Estimates, from a fitted model

For each compound: ML-estimated lattice thermal conductivity [W/(m K)]; ML-estimated Knoop hardness [HV]
BaCu$_2$Te$_{0.5}$Sb$_{1.5}$ 1.2, 232
SrMg$_{0.31}$Bi$_{1.69}$ 0.72, 148
Ge$_2$P$_2$S$_6$ 3.4, 141
Ta$_2$SnS$_6$ 2.0, 226
Ta$_{0.86}$NiSb$_{0.9}$Si$_{0.1}$ 2.9, 743
Ba$_2$LaOsO$_6$ 1.8, 751
ordered AlSe$_{0.75}$S$_{0.25}$ 9, 224
Cu2In2GeS6 3.1, 305